{"formula": "Cd2F8Hf(013) surface", "sg": "I222", "xc": "ML-r2SCAN", "tensile surface stress averaged over directions [N/m]": 1.05}
{"formula": "Cr3KO8(001) surface", "sg": "C2/m", "xc": "ML-r2SCAN+U", "tensile surface stress averaged over directions [N/m]": -0.02}